Crystal, Space group, System, Method, Remark, Result
trigonal PdGaIn, P3112, (2-1-14) facet, ML-DFT (r2SCAN), -, surface energy 0.90 J/m2
Cu3Au(111)/ML tin diselenide, -, -, ML-r2SCAN+rVV10, -, unrelaxed work of separation 1.36 J/m²
cubic Ti3TaN4, Pm-3m, "Ta/Ti site exchange, charge: 0", ML-DFT (r2SCAN), -, energy to exchange two nearby atoms -0.16 eV
Nb4P3N, P63/mmc, (11-20) surface, ML-DFT (PBEsol), -, work function 4.23 eV
tantalum disulfide/ML bismuth oxybromide, -, -, ML-r2SCAN+rVV10 with HSE06 band edges, this method failed a lab check, electron barrier 1.23 eV
tetragonal Ti2Co2GeTe, I-42d, -, ML-DFT (r2SCAN), -, electronic permittivity by r2SCAN 18.7
β-(AlxIn1−x)2O3 (x = 0.75)/β-Ga2O3 interface on a (010) β-Al0.25In0.25Ga1.5O3 substrate, -, -, an ML model of a dielectric-dependent hybrid + spin-orbit coupling, this method failed a lab check, hole barrier from the first layer into the second -0.26 eV
amorphous Zn54Ga24S22 oxide, -, -, ML-r2SCAN+rVV10, a learned potential made the glass, density 4.62 g/cm³
LaY3Sb4O16, I41/amd, -, ML-DFT (r2SCAN), without LO-TO splitting, top optical phonon 787 cm-1
Pm-3m VIr3(100) on Fm-3m CaS(100), -, -, ML-r2SCAN+rVV10 with HSE06 band edges, this method failed a lab check, electron barrier 0.57 eV
trigonal MgCd2P2, P3m1, native phosphorus interstitial, ML-hybrid DFT (HSE06), further charges may be stable, transition level above valence band (0/-1) 0.73 eV
hafnium oxide (110) (Pca21)/gadolinium orthogallate (100) (Pnma) heterostructure, -, -, ML-r2SCAN+rVV10 with HSE06 band edges, 4f levels left out, valence offset (film less substrate) 0.37 eV